Estimates, from a fitted model

compound | ML-estimated formation enthalpy [eV/atom]
cubic Ni<sub>3</sub>N<sub>2</sub> (#206) is 0.03
DyI<sub>3</sub>O<sub>12</sub> is -0.75
Ba<sub>2</sub>O is -1.90
Br<sub>6</sub>Cl<sub>6</sub>Dy<sub>2</sub>K<sub>2</sub>Pd is -1.82
Mn3N1.17O0.78 is -0.83
SmIO is -2.99
La0.9Ce0.1Ru4P12 is -0.69
GaNa<sub>3</sub>N<sub>2</sub> is -0.33
TbNaO<sub>2</sub> is -3.08
BrSe<sub>3</sub> is -0.08
Rb2AgGaBr6 is -1.37
SrSiF<sub>6</sub> is -3.81
V<sub>2</sub>Sr<sub>4</sub>KH<sub>2</sub>N<sub>7</sub> is -0.96
InLi<sub>3</sub>Se<sub>3</sub> is -1.16
BaPtBr4 is -1.44
InPrP<sub>2</sub> is -0.98
Na<sub>2</sub>Rb is 0.01
Ba0.13Ti0.87O2 is -3.31
Zn<sub>3</sub>Sr is -0.23
CaP<sub>2</sub> is -0.87
MnTa1.6Nb0.4O6 is -2.88
Rb2LiHoF6 is -3.64
Nb<sub>2</sub>C is -0.60
SnSiMo is -0.23
rhombohedral Yb<sub>2</sub>S<sub>17</sub> (#166) is -0.58
HgRb<sub>4</sub>Cl<sub>6</sub> is -1.85
CsClBr<sub>2</sub>F<sub>2</sub> is -1.20
In<sub>3</sub>Hf<sub>5</sub> is -0.30
Ca2CNd2O7 is -3.24
Na4SeO5 is -1.67
Ru<sub>2</sub>Y is -0.26
Ta<sub>5</sub>As<sub>3</sub> is -0.50